Calculated results with some random noise added

Fe on Ga's site next to Sc on Ga's site in wurtzite GaN was studied in approximate HSE06, where its binding energy (positive if they attract) (Fe_Ga(-1) + Sc_Ga(0) → Fe_Ga–Sc_Ga(-1)) equals -0.09 eV.